Estimates from a network trained on simulations for known or invented materials (not calculations):

Q: What does ML-r²SCAN give for amorphous Se0.9Sb0.1 (remark: a learned potential made the glass)?
A: The static dielectric constant ε0 is 11.3.

Task: estimate the ML-r²SCAN result for orthorhombic As4 Si8 Sr1 Ti1 Zr4 [Pmn2_1, #31].
Answer: Drude plasma frequency 3.28 eV

Q: What does ML-r²SCAN give for orthorhombic Co2 Hf3 Si4 Ta1 [Pmm2, #25]?
A: The estimated energy gap is 0.00 eV.

Q: What does ML-r²SCAN give for the Al host with N solute at T = 550 K?
A: The ΔG_seg at grain boundaries is -0.36 eV.

Q: What does ML-r²SCAN give for triclinic O16 Si1 Zr7 [P1, #1]?
A: The bulk modulus B is 181 GPa.

Task: estimate the ML-HSE06 + spin-orbit coupling result for the junction between Zn0.6875Hg0.3125Se and MgS grown on InP(110) (remark: this method failed a lab check).
Answer: VBM of Hg0.3125Zn0.6875Se relative to MgS 1.57 eV

Q: What does ML-HSE06 give for amorphous Al0.61Mg0.3Sc0.09O1.35 (remark: a learned potential made the glass)?
A: The estimated bandgap energy with band tails included is 5.01 eV.

Q: What does ML-r²SCAN give for VFeGe2 [Amm2]?
A: The formation enthalpy is -0.07 eV per atom.

Q: What does ML-r²SCAN give for NaSr7Ti4V4P16 [I-4m2]?
A: The formation enthalpy is -1.10 eV per atom.

Task: estimate the ML-r²SCAN result for orthorhombic Ca3 Cu3 Sr1 [Pmmn, #59].
Answer: Drude plasma frequency 3.12 eV

Task: estimate the ML-r²SCAN result for monoclinic ordered BeZn0.5Cd0.5Si2P4 [C2/m, #12] (remark: without LO-TO splitting).
Answer: highest phonon wavenumber at q = 0 (without LO–TO splitting) 565 cm⁻¹

Q: What does ML-r²SCAN+rVV10 give for the (111) surface of monoclinic Bi2 F2 O2 [C2/m, #12]?
A: The ionisation energy is 6.13 eV.

Task: estimate the ML-r²SCAN+rVV10 result for tetragonal K2 Mg1 Sn1 Te4 [I-42m, #121].
Answer: electron band mass 0.37 m_0

Task: estimate the ML-r²SCAN result for Sr4La4AgRh5 [I-4].
Answer: estimated energy gap 0.00 eV

Q: What does ML-r²SCAN give for Ho on InP(110)?
A: The interfacial energy γ is -3.78 J m⁻².

Task: estimate the ML-r²SCAN result for the (221) surface of CaYHO2 [P4/mmm].
Answer: ionisation energy 4.69 eV